Neural-network predictions for real and hypothetical materials (not simulated directly):

| Crystal | Space group | Case | Functional | Remark | Result |
|---|---|---|---|---|---|
| monoclinic Au4HfPd(20-1) surface | C2/m, No. 12 | - | ML-DFT-r2SCAN | - | electron work function 4.83 eV |
| junction between LaLu0.75Al0.25O3 and LaScO3, pseudomorphic on LaScO3(001) | - | - | an ML model of a dielectric-dependent hybrid+SOC | this method failed a lab check | band offset CBM(LaScO3) − CBM(LaAl0.25Lu0.75O3) -0.64 eV |
| tetragonal C3BN3 | P4/mmm, No. 123 | v_N center | ML-r2SCAN with HSE06 band edges | further charges may be stable | (+/0) CTL above the VBM 1.83 eV |
| Mo/F-terminated diamond(100) Schottky junction | - | - | ML-DFT-r2SCAN | - | interface energy -0.86 J m-2 |
| SnF3(100) [Fm-3m] with a V3B4(001) [Immm] overlayer | - | - | ML-r2SCAN+rVV10 with HSE06 band edges | this method failed a lab check | n-SBH 0.84 eV |
| Pb(111)/1L-ZrS3 | - | - | ML-r2SCAN+rVV10 with HSE06 band edges | this method failed a lab check | n-SBH 0.06 eV |
| GaAs0.6875Sb0.3125/In0.375Al0.625As0.125P0.875 on In0.3125Ga0.6875As(110) | - | - | ML-HSE06+SOC | this method failed a lab check | band offset VBM(GaAs0.6875Sb0.3125) − VBM(In0.375Al0.625As0.125P0.875) 0.94 eV |
| amorphous Si22.5Sr10.2Y8.2O41.9N17.1 | - | - | ML-DFT-r2SCAN | a learned potential made the glass | predicted band gap including tail states 3.41 eV |
| triclinic FeMnTi2Sr2AsN4 | P1, No. 1 | - | ML-DFT-r2SCAN | - | bare plasma frequency ωpl 0.96 eV |
| monoclinic C21H15BrO | Cc, No. 9 | - | ML-DFT-r2SCAN | - | εs 3.91 |
| tetragonal Ta2AlO6 | P42/mnm, No. 136 | - | ML-DFT-r2SCAN | without LO-TO splitting | maximum zone-center phonon frequency (no LO-TO splitting) 854 1/cm |
| trigonal Ga2MgCa(0001) surface | P312, No. 149 | - | ML-r2SCAN+rVV10 | - | electron work function 2.97 eV |
| Ti3Mn2ZnCuRh | P4/mmm | - | ML-DFT-r2SCAN | - | bulk modulus K 129 GPa |
| iron-tungsten-boron glass (76 at.% Fe, 8 at.% W and 16 at.% B) | - | - | ML-DFT-r2SCAN | a learned potential made the glass | E_form 0.11 eV atom⁻¹ |
| monoclinic Zn8Ag3 | C2/m, No. 12 | - | ML-DFT-r2SCAN | - | intrinsic resistivity at 300 K 6.4 μΩ·cm |
| Ba2RhSb | Amm2 | Rh and Sb on each other's sites, charge: 0 | ML-DFT-r2SCAN | - | E_f (close antisite pair) 1.51 eV |